Machine-learning estimates, not calculations

4H-SiC, vacancy of Si next to interstitial Mn by ML-HSE06 => fixed-charge binding energy (q = +2) 3.66 eV